amorphous yttrium sodium germanium oxide (Na/(Y+Na+Ge) = 0.36, Ge/(Y+Na+Ge) = 0.14)
functional: ML-r2SCAN+rVV10
remark: a learned potential made the glass
gravimetric density: 4.34 g/cm^3

Td-WTe2/monolayer h-BN junction
functional: ML-r2SCAN+rVV10 with HSE06 band edges
remark: this method failed a lab check
electron barrier height: 3.49 eV

SrZrO3 (strontium zirconium trioxide) [Pm-3m], interstitial Sr diffusion, ion charge: 2, path: the easiest
functional: ML-r2SCAN on a learned potential's paths
migration barrier: 1.10 eV

YSb/GaN (10-10) contact
functional: ML-r2SCAN with HSE06 band edges
remark: this method failed a lab check
electron barrier height: 0.89 eV

Mg3(BO3)2 [Pnnm, #58], Cu on the B site, at the chemical potential limit most favorable to the defect
functional: ML-r2SCAN with HSE06 band edges
remark: further charges may be stable
formation energy for E_F in the middle of the band gap: 1.68 eV

film of Cu3Au (111) on AlF3 (10−10)
functional: ML-r2SCAN+rVV10
remark: this method failed a lab check
work of interfacial separation per unit area: 0.23 J/m2

Ag3Ru on amorphous Al2O3 with 2 O/nm² between them
functional: ML-r2SCAN
remark: a learned potential made the glass; this method failed a lab check
WF_eff: 4.96 eV

Sr3As4O12Cl2 [C2/c]
functional: ML-r2SCAN+rVV10
rigidity modulus: 30.0 GPa

Ba3Se2S [Cc], native S interstitial (S_i)
functional: ML-HSE06
remark: further charges may be stable
(0/+) CTL above the VBM: 0.33 eV

ZnIn2SnP4 [I-42m], B on Sn's site
functional: ML-r2SCAN with HSE06 band edges
remark: further charges may be stable
(-/0) CTL above the VBM: 0.03 eV

LaInO3/YInO3 on K0.5Na0.5Ta0.25Nb0.75O3(001)
functional: an ML model of a dielectric-dependent hybrid + spin-orbit coupling
remark: this method failed a lab check
valence band offset (LaInO3 relative to YInO3): 0.12 eV

a-Mg0.6Nd0.4O1.03N0.11/Ge insulator-semiconductor interface
functional: ML-r2SCAN with hybrid band edges
remark: a learned potential made the glass; this method failed a lab check; 4f levels left out
CBO (barrier for electrons): 2.15 eV

HgCdI4 (cadmium tetraiodomercurate(II)) [P2/m]
functional: ML-r2SCAN
electron band mass: 0.45 m0

P-3m1 CaO2H2 (0001)/Pnma YCuS2 (001) heterostructure
functional: ML-r2SCAN+rVV10 with HSE06 band edges
valence band offset (CaO2H2 relative to YCuS2): -1.21 eV

Pb0.5Ba0.5SnO3/PbTi0.5Hf0.5O3 interface on a (001) LaGa0.5Y0.5O3 substrate
functional: an ML model of a dielectric-dependent hybrid + spin-orbit coupling
remark: this method failed a lab check
conduction band offset (PbHf0.5Ti0.5O3 relative to Ba0.5Pb0.5SnO3): 0.98 eV

amorphous tellurium niobium silicon oxide (Nb/(Te+Nb+Si) = 0.29, Si/(Te+Nb+Si) = 0.03)
functional: ML-r2SCAN
remark: a learned potential made the glass
static k value: 24.7

I4/mmm NbGa3 (101) grown on P6_3/mmc Re (0001), coincidence cell 3
functional: ML-r2SCAN+rVV10
remark: this method failed a lab check
interface separation energy: 4.08 J/m2

Rb2MgBeAs2 [Ibam]
functional: ML-r2SCAN+rVV10
predicted bandgap energy: 1.73 eV

MgIn2SiN4 [I-42m], (101) surface, from the bulk band edges
functional: ML-r2SCAN
VBM depth below vacuum: 5.12 eV

MnSi3S5 [P1]
functional: ML-r2SCAN
ε_∞: 6.69

YGa3Ni12Se18S6 [P6_3/mcm]
functional: ML-r2SCAN
E_form: -0.52 eV per atom

Cu2MnZrS4 [I-42m], vacant Zr site (VZr)
functional: ML-HSE06
remark: further charges may be stable
(-/0) CTL above the VBM: 0.75 eV

ScBi [P63/mmc], (10-10) surface
functional: ML-RPBE
energy of nitrogen adsorption with the revised Perdew–Burke–Ernzerhof (RPBE) functional: -0.39 eV

Sc2Sb/Si (001) contact, with interfacial Pd
functional: ML-r2SCAN with HSE06 band edges
remark: this method failed a lab check
electron barrier height: 0.22 eV